Estimates for ideal, clean interfaces

formula & method & remark & separation work [J m-2] \\
\hline
Ta$_{3}$B$_{2}$(100) [P4/mbm]/Ag$_{3}$Sn(001) [Pmmn] junction & ML-r²SCAN+rVV10 & - & 2.56 \\
Fd-3m ScNi2(100) on I4/mmm Na4OI2(001) & ML-r²SCAN+rVV10 & this method failed a lab check: work of separation & 0.63 \\
TaNi$_{3}$(100) [Pmmn]/ZnGeO$_{3}$(0001) [R$\bar{3}$] junction & ML-r²SCAN+rVV10 & this method failed a lab check: work of separation & 1.78 \\
AgCoO$_{2}$(10$\bar{1}$0) [P6$_{3}$/mmc]/CdS(110) [F$\bar{4}$3m] junction & ML-r²SCAN+rVV10 & - & 0.85 \\
LiTl(110) [Pm$\bar{3}$m]/Mo$_{3}$Ge(100) [Pm$\bar{3}$n] junction & ML-r²SCAN+rVV10 & - & 2.26 \\
PdCu$_{3}$(110) [Pm$\bar{3}$m]/RbTbSe$_{2}$(10$\bar{1}$4) [R$\bar{3}$m] junction & ML-r²SCAN+rVV10 & this method failed a lab check: work of separation & 1.17 \\
I4/m Ti5Se4(110) on P-3m1 SrMg2N2(10-11) & ML-r²SCAN+rVV10 & this method failed a lab check: work of separation & 1.28 \\
Pm-3n Mo3Ga(110) on Pmc21 ScAlN2(110) [wurtzite (10-10)] & ML-r²SCAN+rVV10 & this method failed a lab check: work of separation & 2.89 \\
YH$_{2}$(110) [Fm$\bar{3}$m]/CoSi$_{2}$(110) [Fm$\bar{3}$m] junction & ML-r²SCAN+rVV10 & - & 2.4 \\
Fm-3m CdF2(111) on R-3m RbDyS2(11-20) & ML-r²SCAN+rVV10 & - & 1.05 \\
LiGa(110) [Fd$\bar{3}$m]/Ni$_{3}$B(011) [Pnma] junction & ML-r²SCAN+rVV10 & - & 3.08 \\
Cmcm Nb2B3(010) on I41/amd Zr9S2(001) & ML-r²SCAN+rVV10 & - & 4.07 \\